Estimated by a model fitted to DFT

With ML-estimated HSE06, we obtain for the +1 state of H on Si moving with a neighbouring V_Si in 3C-SiC a migration barrier of 4.62 eV.

Calculations on Sn on the Hf sublattice next to the Lu-on-Hf substitution in m-HfO2 with ML-predicted HSE06 yield a binding energy (positive if they attract) (Fermi level at the conduction band's bottom) of -0.32 eV.